{"formula": "RuGdO4", "sg": "P-1, #2", "xc": "ML-DFT (r2SCAN)", "highest longitudinal phonon frequency at gamma [cm-1]": 768}
{"formula": "Y2Hf3NbP6O23", "sg": "Cc", "xc": "ML-DFT (r2SCAN)", "highest longitudinal phonon frequency at gamma [cm-1]": 1211}
{"formula": "HgMgO2", "sg": "P3m1", "xc": "ML-DFT (r2SCAN)", "highest longitudinal phonon frequency at gamma [cm-1]": 663}
{"formula": "TiZn2O4", "sg": "P4322, #95", "xc": "ML-DFT (r2SCAN)", "highest longitudinal phonon frequency at gamma [cm-1]": 726}
{"formula": "In2MgSrO5", "sg": "P21, #4", "xc": "ML-DFT (r2SCAN)", "highest longitudinal phonon frequency at gamma [cm-1]": 693}
{"formula": "AlFeTm3S7", "sg": "P63, #173", "xc": "ML-DFT (r2SCAN)", "highest longitudinal phonon frequency at gamma [cm-1]": 491}
{"formula": "Bi2ZnF12", "sg": "Pmc21", "xc": "ML-DFT (r2SCAN)", "highest longitudinal phonon frequency at gamma [cm-1]": 628}
{"formula": "Pb4Bi2BaS9O3", "sg": "I4/m, #87", "xc": "ML-DFT (r2SCAN)", "highest longitudinal phonon frequency at gamma [cm-1]": 580}
{"formula": "LiSr4FeO10C2", "sg": "I-42m, #121", "xc": "ML-DFT (r2SCAN)", "highest longitudinal phonon frequency at gamma [cm-1]": 1532}
{"formula": "Pb6PdCs5I17Br2", "sg": "I4/m, #87", "xc": "ML-r2SCAN+rVV10", "highest longitudinal phonon frequency at gamma [cm-1]": 168}
{"formula": "GaCu2SbO6", "sg": "R3, #146", "xc": "ML-DFT (r2SCAN)", "highest longitudinal phonon frequency at gamma [cm-1]": 695}
{"formula": "Co5Cr3Al2P5Se25", "sg": "C2/c, #15", "xc": "ML-r2SCAN+U", "highest longitudinal phonon frequency at gamma [cm-1]": 471}
{"formula": "GaScSiO5", "sg": "Pnnm, #58", "xc": "ML-DFT (r2SCAN)", "highest longitudinal phonon frequency at gamma [cm-1]": 1094}
{"formula": "InScTe3", "sg": "Pnma, #62", "xc": "ML-r2SCAN+rVV10", "highest longitudinal phonon frequency at gamma [cm-1]": 254}
{"formula": "SrRb2P2O7", "sg": "P21/c, #14", "xc": "ML-DFT (r2SCAN)", "highest longitudinal phonon frequency at gamma [cm-1]": 1195}
{"formula": "AlSr3P3", "sg": "Cmce, #64", "xc": "ML-r2SCAN+rVV10", "highest longitudinal phonon frequency at gamma [cm-1]": 429}